Approximate values: calculated results with some random noise added.

Modelling a W0.75Mo0.25S2/zirconium disulfide heterobilayer with approximate r2SCAN+rVV10 with HSE06 band edges, one finds that the conduction band discontinuity ΔE_c (positive if higher in the top layer) is about 0.53 eV.
If approximate r2SCAN+rVV10 with HSE06 band edges is used for BiTeBr on WSeS, the resulting conduction band discontinuity ΔE_c (positive if higher in the top layer) is about -1.3 eV.
Q: What is the approximate r2SCAN+rVV10 with HSE06 band edges conduction band discontinuity ΔE_c (positive if higher in the top layer) for a tin monoxide/HfSeS heterobilayer? A: 2.79 eV.
With approximate r2SCAN+rVV10 with HSE06 band edges, the conduction band discontinuity ΔE_c (positive if higher in the top layer) for a WTeSe/W0.75Mo0.25Se2 heterobilayer is about -0.1 eV.
Q: What is the approximate r2SCAN+rVV10 with HSE06 band edges conduction band discontinuity ΔE_c (positive if higher in the top layer) for a Bi2Te2Se/tungsten disulfide heterobilayer? A: about -1.0 eV.
For a W0.75Mo0.25Te2/WTeSe heterobilayer, approximate r2SCAN+rVV10 with HSE06 band edges gives the conduction band discontinuity ΔE_c (positive if higher in the top layer) as 0.0 eV.
The value we adopt for the approximate r2SCAN+rVV10 with HSE06 band edges conduction band discontinuity ΔE_c (positive if higher in the top layer) of a WSTe/molybdenum disulfide heterobilayer is 0.95 eV.
With the approximate r2SCAN+rVV10 with HSE06 band edges functional, the conduction band discontinuity ΔE_c (positive if higher in the top layer) for MoSi2N4 on HfSe3 works out to about 0.79 eV.
The conduction band discontinuity ΔE_c (positive if higher in the top layer) that approximate r2SCAN+rVV10 with HSE06 band edges assigns to a cadmium chloride/yttrium oxybromide heterobilayer is about -1.6 eV.
Evaluating the conduction band discontinuity ΔE_c (positive if higher in the top layer) for Cu2WS4 on InSe with approximate r2SCAN+rVV10 with HSE06 band edges gives about 0.12 eV.
Property: conduction band discontinuity ΔE_c (positive if higher in the top layer); system: ZrNI on BiBrTe; approximate r2SCAN+rVV10 with HSE06 band edges value: about 0.10 eV.
For the conduction band discontinuity ΔE_c (positive if higher in the top layer) for a MoTeSe/germanium selenide heterobilayer, the approximate r2SCAN+rVV10 with HSE06 band edges value is about -1.21 eV.
Result for MoTeSe on MoTe2, approximate r2SCAN+rVV10 with HSE06 band edges level, conduction band discontinuity ΔE_c (positive if higher in the top layer): about 0.02 eV.
Here the conduction band discontinuity ΔE_c (positive if higher in the top layer) for a boron nitride/tellurium dioxide heterobilayer is given by approximate r2SCAN+rVV10 with HSE06 band edges as about 1.56 eV.
With the approximate r2SCAN+rVV10 with HSE06 band edges functional, the conduction band discontinuity ΔE_c (positive if higher in the top layer) for a PtSeTe/tin monosulfide heterobilayer works out to -0.5 eV.
Next is a MoSeTe/bismuth selenide heterobilayer (remark: unreliable, as it has next to no gap), where approximate r2SCAN+rVV10 with HSE06 band edges puts the conduction band discontinuity ΔE_c (positive if higher in the top layer) at about 2.0 eV.
The conduction band discontinuity ΔE_c (positive if higher in the top layer) obtained with approximate r2SCAN+rVV10 with HSE06 band edges for a zirconium trisulfide/In2Se3-oct heterobilayer is about 0.57 eV.
